A fitted model's guesses for materials that may not exist (not first-principles results)

With ML-DFT (r2SCAN), we obtain for the AlGaAs2(110)/Rh interface an interface energy E_int of -0.30 J m-2.
Calculations on Yb4B2In2Se3 in R-3m with ML-hybrid DFT (HSE06) yield a predicted energy gap of 0.00 eV.
Calculations on gadolinium disulfide (0 0 1) in P4/nmm, No. 129 with ML-r²SCAN+rVV10 yield a WF of 5.26 eV.
Calculations on P0.58Sn0.34Ga0.08O2.25 glass with ML-r²SCAN+rVV10 (remark: a learned potential made the glass) yield a gravimetric density of 3.87 g/cm3.
Calculations on the In2AsP(001)/YRh2 interface with ML-DFT (r2SCAN) yield an interface energy E_int of -0.11 J m-2.
Calculations on Mn6Al3GaIr4Rh2 in P4/mmm, No. 123 with ML-DFT (r2SCAN) yield a B_0 of 183 GPa.
Calculations on Cs19Ta3In4Bi3P12 in Amm2, No. 38 with ML-r²SCAN+rVV10 yield a B_0 of 15.2 GPa.
Calculations on Ta2CrP6 (1 1 2) in Cmcm, No. 63 with ML-DFT (r2SCAN) yield an E_surf of 1.41 J m-2.
Calculations on amorphous Zr42Bi36K22 oxide with ML-r²SCAN with HSE06's shift (remark: a learned potential made the glass; this method failed a lab check) yield a predicted Tauc gap of 3.59 eV.
With ML-r²SCAN with HSE06 band edges, we obtain for the InGaP2(001)/PdSn4 interface (remark: this method failed a lab check) a Schottky barrier to the conduction band of 0.91 eV.
Calculations on YF3 in R-3c with ML-r²SCAN, without spin-orbit coupling, over all directions yield an electron effective mass of 0.64 mₑ.
With ML-r²SCAN+rVV10, we obtain for the (10-10) surface of Sc2CBr in P63/mmc an E_surf of 0.99 J m-2.
Calculations on the interface of MgSe0.9375S0.0625 with In0.75Al0.25As0.625P0.375 grown on InP(110) with ML-HSE06+SOC (remark: this method failed a lab check) yield a valence band offset of MgS0.0625Se0.9375 with respect to In0.75Al0.25As0.625P0.375 of -1.69 eV.
With ML-DD-RSH-CAM, we obtain for lithium on the magnesium site in norsethite barium magnesium carbonate in R-3c, No. 167 (remark: further charges may be stable) a (0/-1) level relative to the valence band maximum of 2.22 eV.
Calculations on NaPTeO6 in P-31c, No. 163 with ML-DFT (r2SCAN) yield an isotropic average of the lattice thermal conductivity tensor at 300 K without isotopic disorder (phonon Boltzmann equation, r2SCAN meta-GGA) of 10.6 W/m-K.
Calculations on glassy Co69P31 with ML-DFT (r2SCAN) (remark: a learned potential made the glass; the modulus is about 15% above a fully relaxed glass's) yield a Young's modulus E of 178 GPa.